Neural-network predictions (not calculations):

With ML-r2SCAN meta-GGA, we obtain for LuPdSb(111) (F-43m) a VBM depth below vacuum of 4.03 eV.